According to ML-r2SCAN with hybrid band edges, a film of Hf0.9In0.1O1.95 on single-layer MoS2 (remark: a learned potential made the glass; this method failed a lab check) has a conduction band offset of Hf0.9In0.1O1.95 with respect to MoS2 of 1.97 eV. At the ML-r2SCAN with hybrid band edges level, a film of Y0.5Zr0.5O1.5N0.17 on InAs (remark: a learned potential made the glass; this method failed a lab check) shows a conduction band offset of Y0.5Zr0.5O1.5N0.17 with respect to InAs of 2.92 eV. According to ML-r2SCAN with hybrid band edges, a film of B0.6Be0.4O1.3 on GaN (remark: a learned potential made the glass; this method failed a lab check) has a conduction band offset of B0.6Be0.4O1.3 with respect to GaN of 4.28 eV. At the ML-r2SCAN with hybrid band edges level, a film of Zr0.6Al0.4O1.8 on Si (remark: a learned potential made the glass; this method failed a lab check) shows a conduction band offset of Zr0.6Al0.4O1.8 with respect to Si of 1.31 eV. At the ML-r2SCAN with hybrid band edges level, a film of Al0.6Mg0.4O1.3 on single-layer MoS2 (remark: a learned potential made the glass; this method failed a lab check) shows a conduction band offset of Al0.6Mg0.4O1.3 with respect to MoS2 of 2.77 eV. At the ML-r2SCAN with hybrid band edges level, a film of Tm0.9Ca0.1O1.45 on single-layer MoS2 (remark: a learned potential made the glass; this method failed a lab check; 4f levels left out) shows a conduction band offset of Tm0.9Ca0.1O1.45 with respect to MoS2 of 3.34 eV. According to ML-r2SCAN with hybrid band edges, amorphous Zr0.6Si0.4O1.22N0.52 on 4H-SiC (remark: a learned potential made the glass; this method failed a lab check) has a conduction band offset of Zr0.6Si0.4O1.22N0.52 with respect to 4H-SiC of 0.46 eV. According to ML-r2SCAN with hybrid band edges, a film of GaLaO3 on single-layer MoSe2 (remark: a learned potential made the glass; this method failed a lab check) has a conduction band offset of GaLaO3 with respect to MoSe2 of 2.28 eV. At the ML-r2SCAN with hybrid band edges level, a film of Tm0.8Dy0.2O1.29N0.14 on Si (remark: a learned potential made the glass; this method failed a lab check; 4f levels left out) shows a conduction band offset of Tm0.8Dy0.2O1.29N0.14 with respect to Si of 1.52 eV. According to ML-r2SCAN with hybrid band edges, a film of Y0.8Sc0.2O1.5 on 4H-SiC (remark: a learned potential made the glass; this method failed a lab check) has a conduction band offset of Y0.8Sc0.2O1.5 with respect to 4H-SiC of 0.05 eV. According to ML-r2SCAN with hybrid band edges, a film of Al0.7Ga0.3O1.5 on Ge (remark: a learned potential made the glass; this method failed a lab check) has a conduction band offset of Al0.7Ga0.3O1.5 with respect to Ge of 1.76 eV. According to ML-r2SCAN with hybrid band edges, a film of Al0.5B0.5O0.33N0.78 on Ga2AsP (remark: a learned potential made the glass; this method failed a lab check) has a conduction band offset of Al0.5B0.5O0.33N0.78 with respect to Ga2AsP of 1.93 eV. According to ML-r2SCAN with hybrid band edges, a film of Al0.8P0.2O1.7 on Si (remark: a learned potential made the glass; this method failed a lab check) has a conduction band offset of Al0.8P0.2O1.7 with respect to Si of 2.11 eV. At the ML-r2SCAN with hybrid band edges level, amorphous Tm0.9La0.1O1.5 on GaN (remark: a learned potential made the glass; this method failed a lab check; 4f levels left out) shows a conduction band offset of Tm0.9La0.1O1.5 with respect to GaN of 1.44 eV. According to ML-r2SCAN with hybrid band edges, amorphous Al0.7Ti0.3O1N0.43 on GaN (remark: a learned potential made the glass; this method failed a lab check) has a conduction band offset of Al0.7Ti0.3O1N0.43 with respect to GaN of 1.10 eV. According to ML-r2SCAN with hybrid band edges, amorphous Ta0.9Er0.1O2.4 on SiGe (remark: a learned potential made the glass; this method failed a lab check; 4f levels left out) has a conduction band offset of Ta0.9Er0.1O2.4 with respect to SiGe of 1.04 eV.